Estimated by a model fitted to DFT

formula & symmetry & case & theory & result \\
\hline
Al & Fm-3m & lutetium migration by the vacancy mechanism, fcc, on Al's site, paired with a vacancy of Al & ML-estimated r2SCAN & diffusion barrier 1.69 eV \\
3C-SiC & - & Bi substituting C and migrating via a C vacancy [+2] & ML-r2SCAN & long-range migration barrier 7.15 eV \\
Si2N2O & - & P interstitial, q = +3, orthorhombic & surrogate r2SCAN & migration enthalpy 1.32 eV \\
ZrO2 & - & I(i) with charge -1, tetragonal & ML-estimated r2SCAN & migration enthalpy 1.06 eV \\
InGaAs2 & P-4m2 & Mo migration by the interstitial mechanism, ordered zinc-blende, charge +1 & ML-r2SCAN & kinetic barrier to long-range diffusion 0.67 eV \\
ZrSiO4 & I41/amd & interstitially diffusing C, q = -2, zircon-type & ML-estimated r2SCAN & migration barrier 1.33 eV \\
ZnO & P63mc & interstitial N [-1], wurtzite & ML-estimated HSE06 & migration barrier 1.76 eV \\
CaF2 & Fm-3m & diffusing Ge interstitials with charge +4, fluorite-type & ML-r2SCAN & migration energy 2.5 eV \\
zinc-blende GaSb & - & Y_int^+3 & estimated HSE06 & migration enthalpy 1.49 eV \\
Cu2O & - & interstitial B in the -1 charge state, cuprite & ML-predicted r2SCAN & rate-limiting migration barrier 1.12 eV \\
HfO2 & - & W interstitial in the 0 charge state, monoclinic & ML-r2SCAN & migration barrier 2.84 eV \\
In2O3 & Ia-3 & interstitial Ru diffusion, bixbyite, charge +1 & surrogate r2SCAN & migration energy 1.29 eV \\